In₀.₂₅Ga₀.₇₅As₀.₂₅Sb₀.₇₅/InAlP (In content 62.5%) heterostructure (substrate: InP(110)) by ML-HSE06 + SOC (remark: this method failed a lab check) → CBO (second layer relative to the first layer) 0.11 eV
Au₃Pd₃Sn₄Ag₂La₃ [F4̄3m, cubic] by ML-r²SCAN → E_f -0.68 eV atom⁻¹
K2PbCl6 [Fm-3m] by ML-G0W0 with spin-orbit coupling → predicted band-gap energy 3.36 eV
GaP/InAlP (In content 62.5%) heterostructure (substrate: Ge(001)) by ML-HSE06 + SOC (remark: this method failed a lab check) → CBO (second layer relative to the first layer) 0.33 eV
Sn₇Ag₈InBa₄ [Cmc2₁, orthorhombic] by ML-r²SCAN → predicted band-gap energy 0.00 eV
Sn₂MgSb₂ [P1, triclinic] by ML-r²SCAN+rVV10 → elastic shear modulus 18.2 GPa
cubic SrO (100) contacted by cubic SrMg (100) by ML-r²SCAN+rVV10 with HSE06 band edges (remark: this method failed a lab check) → φBn 0.92 eV
CuAsS (2L) by ML-r²SCAN+rVV10 (remark: this method failed a lab check) → energy per unit area required to separate the layers 0.396 J/m^2
monolayer PbI2 on ZrC(100) by ML-r²SCAN+rVV10 → unrelaxed work of adhesion 0.30 J/m^2
MnZn₄S₅ [Cm, monoclinic], neutral vacant S site (Vac_S), S-rich conditions by ML-r²SCAN+rVV10 → E_f 3.96 eV
P6/mmm YGa2(11-20) on Pm-3n Nb3Au(111) by ML-r²SCAN+rVV10 (remark: this method failed a lab check) → work per unit area to separate the interface into two free surfaces 3.41 J/m^2
Co₁₁Na₂₂O₂₀F₄ [C2, monoclinic] by ML-r²SCAN+U → elastic shear modulus 31.0 GPa
Zr–Zn–In–Hf–O glass (12.2 at.% Zr, 9.9 at.% Zn, 9.6 at.% In, 6.5 at.% Hf and 61.8 at.% O) by ML-r²SCAN (remark: a learned potential made the glass) → DC dielectric constant 19.1
Ca3CoMnO6 [C2/c], (10-2) surface by ML-r²SCAN+U → specific surface energy 1.21 J/m^2
BaSi–AlGaN₂ (101̄0) interface by ML-r²SCAN with HSE06 band edges (remark: this method failed a lab check) → φBn 1.68 eV
OsB₂ (210) (ruthenium diboride structure) covered by Mo (110) by ML-r²SCAN+rVV10 (remark: this method failed a lab check) → reversible work per unit area to separate the interface into two free surfaces 4.52 J/m^2
Rh₄MoCuTl₄Gd₃ [P6̄, hexagonal] by ML-r²SCAN → elastic shear modulus 34.4 GPa
film of hexagonal Ti₂GaN (0001) on orthorhombic LaAsTe (001) by ML-r²SCAN+rVV10 (remark: this method failed a lab check) → work per unit area to separate the interface into two free surfaces 2.52 J/m^2
cubic NaCl (100)/tetragonal CuGaS₂ (110) by ML-r²SCAN+rVV10 with HSE06 band edges → VBO (film relative to the substrate) -2.93 eV
C₆H₁₀O₅ [C2, monoclinic], Bi-on-C substitution (Bi_C) by ML-r²SCAN with HSE06 band edges (remark: further charges may be stable) → (1+/0) CTL above the VBM 2.62 eV
AgNa₂As [Pnma, orthorhombic] by ML-r²SCAN+rVV10 → bulk modulus K 31.8 GPa
WSe₂ [R3m, rhombohedral], native W interstitial (Wᵢ) by ML-HSE06 (remark: further charges may be stable) → (1+/0) CTL above the VBM 1.05 eV
PtRu₅Nb₄ [C2/m, monoclinic], (311̄) slab by ML-r²SCAN → work function φ 4.56 eV
Sr2OCl2 [Ibam], (010) surface by ML-r²SCAN → VBM depth below vacuum 5.23 eV
BiInSc₄Zr₂Te₄ [P4/mmm, tetragonal], (001) slab by ML-PBEsol → work function φ 3.97 eV
zirconium in cobalt at 600 K by ML-r²SCAN → free energy of grain boundary segregation -0.99 eV
a-SiO₂ with a Pb₃Sn metal gate by ML-r²SCAN (remark: a learned potential made the glass; this method failed a lab check) → effective work function 3.96 eV
P6/mmm MgB2(10-11) on R-3m AgScO2(01-12) by ML-r²SCAN+rVV10 (remark: this method failed a lab check) → work per unit area to separate the interface into two free surfaces 1.89 J/m^2
Al–Hf–Si–O glass (20.2 at.% Al, 10.6 at.% Hf, 5.9 at.% Si and 63.3 at.% O) by ML-r²SCAN+rVV10 (remark: a learned potential made the glass) → mass density (ρ) 5.17 g cm⁻³
Ni2Au3Ga [Fd-3m], neutral Ga vacancy, Ga-rich by ML-r²SCAN → E_f 1.57 eV
Ni₄Mo₅Mg₃ [P4/mmm, tetragonal] by ML-r²SCAN → E_f -0.01 eV atom⁻¹
film of trigonal Te (101̄0) on orthorhombic PbCl₂ (100) by ML-r²SCAN+rVV10 (remark: this method failed a lab check) → work per unit area to separate the interface into two free surfaces 0.23 J/m^2